Q: What does ML-r2SCAN give for K$_{3}$Rb$_{2}$Na$_{2}$Al$_{3}$SiO$_{10}$ in C2, No. 5?
A: The Tr(κ$_{L}$)/3 of the isotopically pure material at 300 K (BTE, r2SCAN functional) is 1.29 W/m-K.

Task: estimate the ML-r2SCAN+rVV10 result for K$_{2}$Ni$_{3}$Se$_{4}$ in Fmmm, No. 69 (calculated at 300 K).
Answer: isotope-pure lattice thermal conductivity (LTC) 1.90 W/m-K